Machine-learning estimates, not calculations

estimated r2SCAN+rVV10 gives trigonal Ta$_2$C(01$\bar{1}$1) deposited on TaN(10$\bar{1}$1) (P$\bar{6}$m2) an ideal work of separation (W$_{sep}$) of 3.96 J/m^2.

estimated r2SCAN+rVV10 predicts that cubic LuRh$_2$(110) deposited on monoclinic InTaO$_4$(110) (remark: this method failed a lab check: work of separation) has an ideal work of separation (W$_{sep}$) of 2.87 J/m^2.

estimated r2SCAN+rVV10 predicts that hexagonal NiSb(0001) deposited on cubic Ca(111) has an ideal work of separation (W$_{sep}$) of 2.77 J/m^2.

estimated r2SCAN+rVV10 predicts that orthorhombic Ni$_3$B(001) deposited on hexagonal Mg(10$\bar{1}$0) has an ideal work of separation (W$_{sep}$) of 3.68 J/m^2.

estimated r2SCAN+rVV10 gives CsCl-type NdCd(110) deposited on C15 YPt$_2$(110) an ideal work of separation (W$_{sep}$) of 3.07 J/m^2.

estimated r2SCAN+rVV10 predicts that CsCl-type NdHg(110) deposited on tetragonal Pd$_4$S(110) has an ideal work of separation (W$_{sep}$) of 3.45 J/m^2.

estimated r2SCAN+rVV10 predicts that hexagonal Cr$_2$AlC(10$\bar{1}$0) deposited on tetragonal SrNb$_4$O$_6$(001) has an ideal work of separation (W$_{sep}$) of 1.07 J/m^2.

estimated r2SCAN+rVV10 predicts that I4/mcm CuAl2(101) on P4/nmm CaHBr(001) (remark: this method failed a lab check: work of separation) has an ideal work of separation (W$_{sep}$) of 0.19 J/m^2.

estimated r2SCAN+rVV10 predicts that I4/mmm La2O2Te(101) on Cmc21 Cs2Se3(110) has an ideal work of separation (W$_{sep}$) of 0.53 J/m^2.

estimated r2SCAN+rVV10 predicts that MAX-phase Ti$_2$AlN(0001) deposited on orthorhombic AgCuS(001) (remark: this method failed a lab check: work of separation) has an ideal work of separation (W$_{sep}$) of 3.71 J/m^2.

estimated r2SCAN+rVV10 gives tetragonal TaMoN(001) deposited on tetragonal Mo$_3$B$_2$(100) an ideal work of separation (W$_{sep}$) of 3.62 J/m^2.

estimated r2SCAN+rVV10 predicts that fcc Ag(110) deposited on orthorhombic FeSe$_2$(101) (remark: this method failed a lab check: work of separation) has an ideal work of separation (W$_{sep}$) of 1.22 J/m^2.

estimated r2SCAN+rVV10 gives Ce(111) on a La$_2$SiO$_5$($\bar{1}$01) substrate (remark: this method failed a lab check: a work of adhesion's change between two substrates) a separation work of 1.22 J/m^2.

estimated r2SCAN+rVV10 gives fcc Au(111) deposited on tetragonal FeNi(100) an ideal work of separation (W$_{sep}$) of 3.36 J/m^2.

estimated r2SCAN+rVV10 gives RuAl(110) on a C-terminated Ti$_3$AlC(001) substrate (remark: this method has passed no lab check, and failed one on pairs that react) a separation work of 4.12 J/m^2.

estimated r2SCAN+rVV10 gives hexagonal Hf(0001) deposited on trigonal ZrTe$_2$(0001) an ideal work of separation (W$_{sep}$) of 1.72 J/m^2.

estimated r2SCAN+rVV10 predicts that Pm-3m ErMg(100) on Pm-3m TmTl(110) has an ideal work of separation (W$_{sep}$) of 2.08 J/m^2.

estimated r2SCAN+rVV10 predicts that Pb(111) on TiO2(001) (anatase structure) (remark: this method failed a lab check: a work of adhesion's change between two substrates) has a separation work of 0.54 J/m^2.

estimated r2SCAN+rVV10 gives hexagonal Cd(10$\bar{1}$0) deposited on delafossite PtCoO$_2$(0001) an ideal work of separation (W$_{sep}$) of 3.76 J/m^2.

estimated r2SCAN+rVV10 gives Fm-3m CaF2(110) on Fm-3m MgS(100) an ideal work of separation (W$_{sep}$) of 0.86 J/m^2.

estimated r2SCAN+rVV10 gives I4/mmm In(110) on R-3 Mo3Te4(10-11) an ideal work of separation (W$_{sep}$) of 0.93 J/m^2.

estimated r2SCAN+rVV10 predicts that TaN(10$\bar{1}$0) (P$\bar{6}$m2) deposited on cubic PbSe(100) (remark: this method failed a lab check: work of separation) has an ideal work of separation (W$_{sep}$) of 0.58 J/m^2.

estimated r2SCAN+rVV10 predicts that cubic Sc$_3$InN(100) deposited on orthorhombic Te$_2$SO$_7$(010) (remark: this method failed a lab check: work of separation) has an ideal work of separation (W$_{sep}$) of 1.46 J/m^2.

estimated r2SCAN+rVV10 gives tetragonal Mn$_2$Au(001) deposited on orthorhombic SnS(100) (remark: this method failed a lab check: work of separation) an ideal work of separation (W$_{sep}$) of 1.63 J/m^2.